{"formula": "InGeS3", "sg": "P-31m", "case": "(0001) surface", "xc": "ML-r2SCAN+rVV10", "ionization potential (IP) [eV]": 6.52}
{"formula": "Cu₃Au(111) contact to SnO monolayer", "xc": "ML-r2SCAN+rVV10", "unrelaxed work of separation W_sep [J m-2]": 1.19}
{"formula": "SrMg(AsO₄)F", "sg": "C2/c, #15", "xc": "ML-r2SCAN meta-GGA", "E_form [eV/atom]": -2.75}
{"formula": "a-Si–Hf–Ga–O–N (18.4 at.% Si, 14.3 at.% Hf, 4.9 at.% Ga, 41.8 at.% O and 20.6 at.% N)", "xc": "ML-r2SCAN+rVV10", "remark": "a learned potential made the glass", "density ρ [g/cm3]": 5.77}
{"formula": "Ge(001)–YRh interface", "xc": "ML-r2SCAN with HSE06 band edges", "remark": "this method failed a lab check", "Schottky barrier Φn [eV]": 0.30}
{"formula": "Mg₃Ti₂O₇", "sg": "P4/mmm, #123", "xc": "ML-r2SCAN meta-GGA", "predicted band gap [eV]": 2.09}
{"formula": "V₁₄WAl", "sg": "Cmmm, #65", "xc": "ML-r2SCAN meta-GGA", "resistivity ρ at 300 K [μΩ cm]": 67}
{"formula": "Ir", "sg": "Fm3̄m, #225", "case": "Pd in dilute solid solution", "xc": "ML-r2SCAN meta-GGA", "solution energy relative to the elemental solute [eV]": 0.63}
{"formula": "P4̄m2 InGaSb₂(100) [zincblende (110)]/R3̄c AlF₃(0001) heterointerface", "xc": "ML-r2SCAN+rVV10 with HSE06 band edges", "barrier height for holes going from InGaSb₂ to AlF₃ [eV]": 6.90}
{"formula": "TiSnGe₂O₇", "sg": "C2, #5", "xc": "ML-HSE06 hybrid DFT", "predicted band gap [eV]": 3.05}
{"formula": "Np4MnVTe4S4", "sg": "Cm", "xc": "ML-r2SCAN meta-GGA", "E_form [eV/atom]": -1.52}
{"formula": "BaAgSeF", "sg": "P4/nmm", "case": "neutral Ba vacancy, Ba-rich", "xc": "ML-r2SCAN meta-GGA", "formation energy [eV]": 7.10}